Surrogate-model predictions for known or invented materials

Ni4BeIn3 in P4/mmm / ML-r²SCAN / cohesive energy 3.85 eV/atom
Ta2FeCu2 in I4/mmm / ML-r²SCAN / Young's modulus 195 GPa
NaMgSnPS in P63mc / ML-r2SCAN+rVV10 / electron mass (along c) 0.88 m_e
orthorhombic Mn2RuPtB4 in Pmma, No. 51 / ML-r²SCAN / states at Fermi level 0.335 per eV per atom
LaCoGe in Pnma / ML-r²SCAN / largest atomic moment 1.48 μB
SrPtSe3 in Pnma / ML-r2SCAN+rVV10 shifted to the HSE06 gap / onset of direct absorption at 1 per μm 1.24 eV
hexagonal CaGe3O4 in P-62c, No. 190, temperature: 300 K / ML-r²SCAN / lattice thermal diffusivity 2.37 mm²/s
orthorhombic DyAlSe3 in Pmmm, No. 47 / ML-r2SCAN+U / Debye temperature of the mean phonon frequency 316 K
triclinic NaGeSi12Se12H9 in P1, No. 1 / ML-HSEsol / predicted band gap with spin-orbit coupling 2.76 eV
monoclinic Cr3OsO4(OH)2 in P2_1/m, No. 11 / ML-r2SCAN and HSE06 / reflectance below the gap 0.158
monoclinic RaMn2PO6 in P2, No. 3 / ML-r2SCAN+U / hole density of states mass 8.0 m_e
non-crystalline In22.7Sn11Ga4.2O62.2 / ML-r2SCAN with HSE06's shift (remark: a learned potential made the glass; this method failed a lab check) / refractive index at 633 nm 2.098